Learned estimates of DFT results for known or invented materials:

Compound & Functional & Remark & Young's modulus [GPa] \\
\hline
amorphous lead zinc oxide (Zn/(Pb+Zn) = 0.15) & ML-r2SCAN+rVV10 & a learned potential made the glass & 32.5 \\